Estimates, from a fitted model

For each compound: ML-estimated enthalpy of formation ΔH_f [eV/at.]; ML-estimated highest phonon frequency [meV]
Zr₃C -0.60 67.9
MgSeO₄ -1.67 121
PrCr₅ 0.12 39.1
TaN₂ -0.83 102
Ta₆Mn₂Ni₃Te₂Se₁₈ -0.72 35.6
CuF8Yb2 -3.51 75.9
SiSb₃ 0.01 39.1
Pr2Mg5SnSeS9 -1.68 47.0